Neither calculated nor measured, every value below is a machine-learned model's estimate of what the named method would find. Some random noise has been added.

As for an overlayer of Co(0001) on TiN(110) with 6.3 atoms of S per square nanometre at the buried interface (remark: this method has passed no lab check, and failed one on pairs that react), the relaxed film-substrate work of separation with ML-estimated r2SCAN+rVV10 comes out at about 1.5 J/m2.
Evaluating the interfacial work of separation (both surfaces relaxed, impurity retained by the one that binds it more strongly) for Pd(111) bonded to Pt-terminated PtCoO<sub>2</sub>(0001) with 12.5 O atoms per square nanometre in between (remark: not checked against measurements) with ML-estimated r²SCAN gives 2.6 J/m2.
Using ML-estimated r²SCAN, we find that the relaxed separation energy per unit area for In(101) bonded to ScPO<sub>4</sub>(100) with 10.5 Cl atoms per square nanometre in between (remark: not checked against measurements) is 0.09 J/m2.
If ML-estimated r2SCAN+rVV10 is used for the Y(0001)/MoB(112) interface with N at an areal density of 13.9 nm^-2 (remark: this method has passed no lab check, and failed one on pairs that react), the resulting relaxed work of separation (impurity left on the energetically preferred surface) is 2.56 J/m2.
For TaSi<sub>2</sub>(10-11) coated with Sn(100), with 1.1e15 atoms/cm² of Ti at the boundary (remark: this method has passed no lab check, and failed one on pairs that react), the ML-estimated r2SCAN+rVV10 relaxed separation work (lower of the values for leaving the impurity on the film or on the substrate) is 3.34 J/m2.
For MgF<sub>2</sub>(101) covered first with Si at a dose of 1.0e15 cm^-2 and then with Nb(110) (remark: this method failed a lab check: a work of adhesion's change between two substrates), the separation energy per unit area (after relaxation, impurity kept on the side that minimizes the energy) at the ML-estimated r2SCAN+rVV10 level of theory is 0.6 J/m2.
ML-estimated r²SCAN | the Ga(010)/NaF(001) junction incorporating 1/4 ML of N (remark: not checked against measurements) | work of adhesion (energy per area to part the interface into relaxed surfaces, leaving the impurity where the energy is lower) | 0.07 J/m2
What does ML-estimated r²SCAN give for the work of separation (relaxed, with the impurity staying on whichever surface gives the lower energy) of the Ni(001)/N-terminated ε-TaN-type TaN(11-21) interface with 1.1e15 O atoms per square centimetre (remark: not checked against measurements)? 0.8 J/m2.
Checked the ML-estimated r2SCAN+rVV10 impurity-modified work of separation for an overlayer of Ir(001) on Li<sub>2</sub>CO<sub>3</sub>(001) with 12.6 atoms/nm² of Mn at the buried interface (remark: this method failed a lab check: a work of adhesion's change between two substrates) and got about 1.2 J/m2.
Modelling W(110) deposited over S impurities at 9.0e14 cm⁻² on S-terminated Ti<sub>2</sub>SC(0001) (remark: not checked against measurements) with ML-estimated r²SCAN, one finds that the separation energy per unit area (after relaxation, impurity kept on the side that minimizes the energy) is 0.14 J/m2.
Entry for the Bi(0001)/YB<sub>6</sub>(111) boundary decorated with N at 8.7 atoms per nm² (remark: this method has passed no lab check, and failed one on pairs that react): ML-estimated r2SCAN+rVV10 relaxed work of adhesion = 0.6 J/m2.
Estimated interfacial work of separation (both surfaces relaxed, impurity retained by the one that binds it more strongly) for the Zn(0001)/YF<sub>3</sub>(010) interface after the addition of 11.7 C atoms per square nanometre (remark: not checked against measurements) (ML-estimated r²SCAN): 0.2 J/m2.
